LaCrSbO6 [No. 9] was studied in ML-r²SCAN+U and HSE06, where its effective e33 along the optimum direction equals 0.60 C/m².
Ca2Al2O5 [P212121] was studied in ML-DFT-r2SCAN, where its effective e33 along the optimum direction equals 0.13 C/m².
Within ML-DFT-r2SCAN, YSi3N5 [P212121] is found to have an effective e33 along the optimum direction of 0.88 C/m².
Within ML-DFT-r2SCAN, Fe12C3S4O8 [No. 152] is found to have an effective e33 along the optimum direction of 0.19 C/m².
Within ML-DFT-r2SCAN, Zn2GaTaAs4 [Pmn21] is found to have an effective e33 along the optimum direction of 0.17 C/m².
Sr2B2O5 (distrontium diborate) [No. 19] was studied in ML-DFT-r2SCAN, where its effective e33 along the optimum direction equals 0.09 C/m².
rhombohedral neodymium aluminium borate was studied in ML-DFT-r2SCAN, where its effective e33 along the optimum direction equals 0.98 C/m².
Within ML-DFT-r2SCAN, MgCo2WO6 [No. 146] is found to have an effective e33 along the optimum direction of 1.13 C/m².
Within ML-DFT-r2SCAN, MgHfP2 [No. 156] is found to have an effective e33 along the optimum direction of 0.70 C/m².
TaAs2RuO6 [R3] was studied in ML-r²SCAN+U and HSE06, where its effective e33 along the optimum direction equals 1.32 C/m².
ZnCaAs2 [No. 156] was studied in ML-DFT-r2SCAN, where its effective e33 along the optimum direction equals 0.52 C/m².
RbSbClF3 [I-42m] was studied in ML-DFT-r2SCAN, where its effective e33 along the optimum direction equals 0.26 C/m².
Tl3NO4 [No. 173] was studied in ML-DFT-r2SCAN, where its effective e33 along the optimum direction equals 0.29 C/m².
ScLiS2 [No. 113] was studied in ML-DFT-r2SCAN, where its effective e33 along the optimum direction equals 0.26 C/m².
Within ML-DFT-r2SCAN, Zn2ScNbO6 [R3] is found to have an effective e33 along the optimum direction of 2.13 C/m².
AsPO5 [No. 19] was studied in ML-DFT-r2SCAN, where its effective e33 along the optimum direction equals 0.05 C/m².
HgIn4P4S [R3m] was studied in ML-r²SCAN+rVV10 and r²SCAN, where its effective e33 along the optimum direction equals 0.22 C/m².
Within ML-r²SCAN+rVV10 and r²SCAN, Ba4Ga4SnTe12 [No. 114] is found to have an effective e33 along the optimum direction of 0.07 C/m².
CaLaCoSnO6 [No. 1] was studied in ML-r²SCAN+U and HSE06, where its effective e33 along the optimum direction equals 0.56 C/m².
Within ML-DFT-r2SCAN, CaGa2O4 (monocalcium gallate) [No. 91] is found to have an effective e33 along the optimum direction of 0.03 C/m².
Within ML-DFT-r2SCAN, La3NiAlS7 [No. 173] is found to have an effective e33 along the optimum direction of 1.49 C/m².
BaAl2O4 (barium aluminum oxide) [No. 36] was studied in ML-r²SCAN+U and HSE06, where its effective e33 along the optimum direction equals 0.73 C/m².
Within ML-DFT-r2SCAN, KSnSi2S6 [No. 4] is found to have an effective e33 along the optimum direction of 0.38 C/m².
Within ML-r²SCAN and PBEsol+U, Mg4MnSi2S7 [No. 5] is found to have an effective e33 along the optimum direction of 0.30 C/m².